Rough figures, taken from calculations and perturbed at random.

The approximate DFT (r2SCAN) value of the lowest energy found relative to the nearest pair (charge +3, 4.16 Å apart) for the (Hf_Al + Vac_O) complex in alpha-aluminum(III) oxide (R-3c, rhombohedral) is -0.37 eV.
Our approximate hybrid DFT (HSE06) estimate of the transition level below conduction band (+2/+1) for the (Pt_Si + Sn_Si) complex in diamond cubic elemental silicon is about 1.13 eV.
When the C_S defect in 2H-moly disulfide is treated with approximate hybrid DFT (HSE06), the transition level below conduction band (-1/-2) is about 0.26 eV.
With exchange and correlation described by approximate hybrid DFT (HSE06), the segregation energy (from the interior of GaAs) for Se incorporated on the As sublattice at the AlAs-on-GaAs(001) interface (1.56×10¹⁴/cm²) is -0.10 eV.
At the approximate DFT (r2SCAN) level, the migration barrier (in all three dimensions) for the Mg–vacancy pair moving on the Ti sublattice in rutile titanium(IV) oxide (P42/mnm, tetragonal, net charge -6) (remark: 1 of the search's elastic bands or relaxations gave no result, which could hide a lower path; The guest and the vacancy have formal charges of one sign, so they may repel, and be kept together only by the definition) is about 1.62 eV.
Next is the ErBi/ZnO(0001) contact (remark: this method failed its lab check; 4f levels left out), where approximate r²SCAN with HSE06 band edges puts the hole barrier at 3.3 eV.
Note on the (Ge_Y + Zr_Y) complex in bixbyite yttrium sesquioxide: binding energy (positive if they attract) (between neutral defects) with approximate hybrid DFT (HSE06) is 2.44 eV.
For the binding energy (positive if they attract) (between neutral defects) of the (P_Ge + Vac_O) complex in α-quartz germanium(IV) oxide (P3121, trigonal) (remark: P_Ge–v_O(0) is lower with its parts further apart), approximate hybrid DFT (HSE06) yields about -0.13 eV.
